hexagonal Pt₂InSn (space group P-6m2) by ML-DFT-r2SCAN -> Poisson ratio 0.360